Rough figures, taken from calculations and perturbed at random

| compound | space group | system | method | remark | result |
|---|---|---|---|---|---|
| Hf0.5Zr0.5O2 in hafnia's polar orthorhombic form, with Hf and Zr in alternate (001) planes | - | Al atom occupying a Hf site | approximate HSE06 | - | distance of the 0/-1 level below the conduction band 4.05 eV |
| wurtzite GaN | - | Fe on Ga's site next to interstitial F | approximate HSE06 | Fe_Ga–F_i(+1) can rearrange into a lower defect; Fe_Ga–F_i can rearrange into a lower defect | charge transition level (+1/0) below the conduction band minimum 2.7 eV |
| β-Ga2O3 | C2/m | O vacancy | approximate HSE06 | - | depth of the +2/0 level below the CBM 1.2 eV |
| baddeleyite (ZrO2) | - | F_O-V_O pair | approximate HSE06 | - | ε(+1/0) measured down from the conduction band edge 0.74 eV |
| α-Al2O3 | R-3c | N on the O sublattice with F occupying one O site as its nearest neighbour | approximate HSE06 | F_O–N_O(+4) may not be converged; the host may rearrange around F_O–N_O(+4) | distance of the +4/+3 level below the conduction band 7.57 eV |